Predictions of a model fitted to DFT for materials that may not exist (not simulated directly)

Within ML-r2SCAN, the (001) surface of Ag2SO3 (space group P21/c) is found to have a predicted electronic band gap of the surface of 2.6 eV. The (001) surface of Zn2Ge2SbAs3 (space group C2) was studied in ML-r2SCAN+rVV10, where its predicted electronic band gap of the surface equals 0.3 eV. Within ML-r2SCAN, the (010) surface plane of mercury magnesium sulfide (Hg2MgS3) (space group Cmc21, orthorhombic) is found to have a predicted electronic band gap of the surface of 1.1 eV. Within ML-r2SCAN, the (120) surface plane of CaGeO3 (space group Pnma, orthorhombic) is found to have a predicted electronic band gap of the surface of 2.4 eV. Within ML-r2SCAN, the (121) surface of AgHfAlO4 (space group Imma) is found to have a predicted electronic band gap of the surface of 1.9 eV. The (010) surface of CaYO(BO3) (space group Pnma) was studied in ML-r2SCAN, where its predicted electronic band gap of the surface equals 4.4 eV. Within ML-r2SCAN, the (11-20) surface plane of KBrO3 (space group R3m, rhombohedral) is found to have a predicted electronic band gap of the surface of 4.2 eV. Within ML-r2SCAN, the (100) surface of BeSiN2 (space group Pna21) is found to have a predicted electronic band gap of the surface of 2.7 eV. The (010) surface of Ca4AlNbO8 (space group P21/c) was studied in ML-r2SCAN, where its predicted electronic band gap of the surface equals 3.3 eV. Within ML-r2SCAN, the (100) surface plane of mercury barium oxide (Hg2BaO3) (space group Cmc21, orthorhombic) is found to have a predicted electronic band gap of the surface of 1.1 eV. The (001) surface plane of dashkovaite (C2H6MgO6) was studied in ML-r2SCAN+rVV10, where its predicted electronic band gap of the surface equals 5.5 eV. Within ML-r2SCAN+U, the (001) surface plane of nickel bismuth molybdenum oxide (Ni2BiMoO6) (space group P21/c, monoclinic) is found to have a predicted electronic band gap of the surface of 0.9 eV. The (10-1) surface plane of magnesium niobium oxide (Mg2Nb2O7) (space group P21/c, monoclinic) was studied in ML-r2SCAN, where its predicted electronic band gap of the surface equals 3.6 eV. The (10-2) surface plane of YSBr (space group P21/c, monoclinic) was studied in ML-r2SCAN+rVV10, where its predicted electronic band gap of the surface equals 3.1 eV. Within ML-r2SCAN+U, the (10-11) surface plane of iron platinum fluoride (FePtF6) (space group R-3, rhombohedral) is found to have a predicted electronic band gap of the surface of 1.1 eV. Within ML-r2SCAN+U, the (110) surface plane of barium manganese hafnium oxide (Ba2MnHfO6) (space group Fm-3m, cubic) is found to have a predicted electronic band gap of the surface of 1.3 eV.